To the reader: each result here is what a machine-learned model estimates the named functional would give, not a calculation or measurement. Some random noise has been added.

For the bulk-to-interface segregation energy of an interstitial Mn atom located at the Si(111)/Al boundary (remark: an idealized interface), ML-estimated r2SCAN yields -2.3 eV.
Our ML-estimated r2SCAN estimate of the segregation energy for one Al atom in an interstitial position where W meets Si(001) (remark: an idealized interface) is -2.5 eV.
For the segregation energy (minimum dopant energy over interface sites minus its energy within the semiconductor) of ScP (relaxed from COD 2310238) on Si(001) with an interstitial Co atom at the interface (remark: an idealized interface), ML-estimated r2SCAN yields -1.80 eV.
For the dopant segregation energy (best interface site relative to the semiconductor interior, negative if the interface is preferred) of a single Au interstitial at the interface of Si(001) with an overlayer of MoN (remark: an idealized interface), ML-estimated r2SCAN yields -1.4 eV.
If ML-estimated r2SCAN is used for an interstitial Mn atom in the interfacial region of V3Ge/Si(001) (remark: an idealized interface), the resulting best-site segregation energy (interface minus semiconductor interior) is -2.8 eV.
The table lists the ML-estimated r2SCAN interface segregation energy (lowest-energy interface site minus semiconductor bulk site) for the vanadium interstitial placed at the TiOs-on-Si(111) interface (remark: an idealized interface) as -1.8 eV.
Density functional theory with ML-estimated r2SCAN puts the solute segregation energy (energy with the dopant at its preferred interface site less that with it in the semiconductor) for the PdSi/Si(110) heterointerface hosting In at a site normally held by Si (remark: an idealized interface) at -1.48 eV.
For reference, the ML-estimated r2SCAN dopant segregation energy (best interface site relative to the semiconductor interior, negative if the interface is preferred) for substitutional N at the junction of TiSi and Ge(111) (remark: an idealized interface) is -4.2 eV.
Density functional theory with ML-estimated r2SCAN puts the segregation energy (final minus initial energy as the dopant leaves the semiconductor interior for the best interface site) for the IrSi/SiGe(110) interface with B on a host lattice site (remark: an idealized interface) at 0.00 eV.
The table lists the ML-estimated r2SCAN best-site segregation energy (interface minus semiconductor interior) for Zn on the Ge sublattice in the interfacial region of W/Ge(110) (remark: an idealized interface) as -0.76 eV.
If ML-estimated r2SCAN is used for the Nb6C5/Si(111) heterointerface hosting the F interstitial (remark: an idealized interface), the resulting dopant segregation energy (best interface site relative to the semiconductor interior, negative if the interface is preferred) is about -1.21 eV.
Next is an extra B atom between lattice sites at the interface of Ga on SiGe(001) (remark: an idealized interface), where ML-estimated r2SCAN puts the best-site segregation energy at -3.6 eV.
If you need the segregation energy for an interface between TaC and Ge(110) containing an interstitial Li atom (remark: an idealized interface), ML-estimated r2SCAN gives -0.7 eV.
The ML-estimated r2SCAN functional places the segregation energy (dopant energy at the best interface site minus that inside the semiconductor) for S on the Si sublattice in the interfacial region of AgZn (relaxed from COD 9008800)/Si(111) (remark: an idealized interface) at -2.1 eV.
ML-estimated r2SCAN puts the bulk-to-interface transfer energy (dopant energy at the best interface site minus that in the semiconductor) for Se at a site normally held by Si at the junction of PdSn and Si(111) (remark: an idealized interface) at about -1.42 eV.
System: C at a site normally held by Si placed at the ZrW2 (relaxed from COD 1540828)-on-Si(110) interface (remark: an idealized interface); functional: ML-estimated r2SCAN; segregation energy (minimum dopant energy over interface sites minus its energy within the semiconductor): -1.0 eV.
